Neural-network predictions for known or invented materials (not simulated directly):

ML-r²SCAN+rVV10 predicts that I4/m Ti5Te4(100) on P42/nmc ZrO2(100) (remark: this method failed a lab check) has a work of separation W_sep of 0.7 J/m².

ML-r²SCAN+rVV10 gives NiF2(110)/OsSb2(010), coincidence cell 2 (remark: this method failed a lab check) a work of separation W_sep of 0.8 J/m².

ML-r²SCAN+rVV10 gives Pm-3m ErMg(100) on Pm-3m SrTiO3(100) (remark: this method failed a lab check) a work of separation W_sep of 3.5 J/m².

ML-r²SCAN+rVV10 predicts that P63/mmc NbSe2(0001) on Fd-3m Ge(111) (remark: this method failed a lab check) has a work of separation W_sep of 1.0 J/m².

ML-r²SCAN+rVV10 gives K2Se(111)/SrZnO2(100), coincidence cell 2 (remark: this method failed a lab check) a work of separation W_sep of 0.8 J/m².

ML-r²SCAN+rVV10 gives NbAs2(20-1)/Ca3Ti2O7(100) (remark: this method failed a lab check) a work of separation W_sep of 0.7 J/m².

ML-r²SCAN+rVV10 predicts that TiW(111) [bcc (111)]/WN(0001) (remark: this method failed a lab check) has a work of separation W_sep of 6.4 J/m².

ML-r²SCAN+rVV10 predicts that Yb(100)/Ga2AsP(100) [zincblende (110)] (remark: this method failed a lab check) has a work of separation W_sep of 2.1 J/m².

ML-r²SCAN+rVV10 predicts that I41/amd Sn(100) on I-42d CdSnP2(110) (remark: this method failed a lab check) has a work of separation W_sep of 0.9 J/m².

ML-r²SCAN+rVV10 predicts that Pnma P2O5(100) on P63/m Si3N4(10-10) (remark: this method failed a lab check) has a work of separation W_sep of 0.6 J/m².

ML-r²SCAN+rVV10 predicts that SiO2(001) [P43212]/rhombohedral LaAlO3(0001) (remark: this method failed a lab check) has a work of separation W_sep of 2.7 J/m².

ML-r²SCAN+rVV10 gives P42/mnm SnO2(110) on Pm-3m Ni3Ge(111) (remark: this method failed a lab check) a work of separation W_sep of 1.9 J/m².

ML-r²SCAN+rVV10 gives monoclinic HfZrO4(001) [ferroelectric hafnia (100)]/BeO(10-10) (remark: this method failed a lab check) a work of separation W_sep of 1.5 J/m².

ML-r²SCAN+rVV10 gives Ti2AlC(0001)/InP(110) (remark: this method failed a lab check) a work of separation W_sep of 3.1 J/m².

ML-r²SCAN+rVV10 gives NiMnSb(111)/Ge(110) (remark: this method failed a lab check) a work of separation W_sep of 2.5 J/m².

ML-r²SCAN+rVV10 predicts that Ti2InN(0001)/Si2CN4(100) (remark: this method failed a lab check) has a work of separation W_sep of 3.0 J/m².